sodium lead oxide Na$_2$PbO$_3$ [Pnma], temperature: 300 K | ML-r2SCAN | thermal-conductivity-weighted median phonon lifetime: 6.4 ps